These calculated values have been blurred a little, so none is exact.

Evaluating the (−/2−) defect level above the top of the valence band for Mg on the Ge site (Mg_Ge) in alpha-quartz GeO₂ with approximate PBE0 gives 2.89 eV.
We report the approximate r2SCAN+rVV10 with HSE06 band edges conduction-band edge of GeS above that of HfS₂ for HfS₂(0001) (P3̄m1) with a GeS(100) (Pnma) overlayer as 1.52 eV.
Modelling aluminum in ruthenium at 600 K with approximate DFT (r2SCAN), one finds that the segregation energy at the most favourable site is about -0.88 eV.
Density functional theory with approximate hybrid DFT (HSE06) puts the complex binding energy (neutral defects, > 0 is attractive) for a Sn–C defect pair (Sn_Hf–C_O) in monoclinic HfO₂ at about 1.02 eV.
Density functional theory with approximate r2SCAN (Ansatz, unrelaxed, k points: 4, spin orbit: False) puts the change in n-type Schottky barrier height for Sb substituting for Si in plane 5 (site 1, 4 Si neighbors) at the a-Ti₀.₅₀Si₀.₅₀/Si interface, sample 14 at about -0.7 eV.
Using approximate HSE06 with spin–orbit coupling, we find that the change in n-type Schottky barrier height for Sb-doped a-Ni₀.₅₀Si₀.₅₀/Si contact sample 4 (dopant on Si site 1, layer 1, coordination: 1 Ni + 3 Si) is about -0.29 eV.
Note that the approximate hybrid DFT (HSE06) complex binding energy (neutral defects, > 0 is attractive) for a Zr–Li defect pair (Zr_Ga–Li_Ga) in beta-Ga₂O₃ is about 3.42 eV.
